Estimated by a model fitted to DFT

Formula & Method & Remark & W$_{sep}$ [J/m2] \\
\hline
Pm-3m TiRe(111) on I4/mmm TiH2(112) & estimated r2SCAN+rVV10 & - & 4.09 \\
tin monoxide (001) [P4/nmm]/sodium hydride (100) [Fm$\bar{3}$m] interface & estimated r2SCAN+rVV10 & - & 0.17 \\
I4/mcm Ta2Si(112) on C2/c SnNb2O6(001) & estimated r2SCAN+rVV10 & this method failed a lab check: work of separation & 2.46 \\
LaRu$_{2}$(110) [Fd$\bar{3}$m]/molybdenum disulfide (0001) [R3m] interface & estimated r2SCAN+rVV10 & this method failed a lab check: work of separation & 1.64 \\
zirconium trialuminide (101) [I4/mmm]/magnesium diboride (0001) [P6/mmm] interface & estimated r2SCAN+rVV10 & - & 4.88 \\
interface between Al$_{3}$Sc(111) and carbon(110) (diamond structure) & estimated r2SCAN+rVV10 & this method failed its lab check & 4.01 \\
niobium nitride (10$\bar{1}$0) [P$\bar{6}$m2]/tin dioxide (110) [P4$_{2}$/mnm] interface & estimated r2SCAN+rVV10 & this method failed a lab check: work of separation & 1.28 \\
Cmcm TaB(010) on Pnma Ca2Ge(100) & estimated r2SCAN+rVV10 & this method failed a lab check: work of separation & 1.7 \\